Machine-learning estimates, not calculations

alpha-GaN, P on N's site next to interstitial Co / ML-HSE06 / binding energy (positive if they attract) (P_N(0) + Co_i(+2) → P_N–Co_i(+2)): 0.29 eV
β-Ga2O3 (C2/m), Ti_Ga substitutional defect directly beside the Mo_Ga substitutional defect / ML-predicted HSE06 (remark: shallow levels aren't counted) / +2/+1 level, VBM-referenced: 2.76 eV
bulk 2H-MoS2, Mg on Mo's site next to P on S's site / ML-HSE06 (remark: shallow levels aren't counted) / transition level above valence band (-1/-2): 1.12 eV
monoclinic ZrO2, C-on-Zr substitution directly beside a vacancy left by a missing O atom / ML-estimated HSE06 / binding energy of the +2 complex: 1.45 eV
α-Al2O3, single N interstitial adjacent to the Be_Al substitutional defect / surrogate HSE06 (remark: shallow levels aren't counted) / thermodynamic charge transition level (-1/-2) from the valence band: 4.4 eV
hafnon, HfSiO4, As on Si's site next to C on Hf's site / estimated HSE06 (remark: shallow levels aren't counted) / thermodynamic charge transition level (-1/-3) from the valence band: 5.07 eV
3C-SiC, O replacing a Si atom paired with an extra, interstitial F atom / surrogate HSE06 / neutral binding energy: 3.8 eV
crystalline InGaZnO4, with Ga and Zn ordered in rows, 1NN complex of the In monovacancy with O at an interstitial site / ML-predicted HSE06 (remark: shallow levels aren't counted) / transition level above valence band (-1/-2): 1.76 eV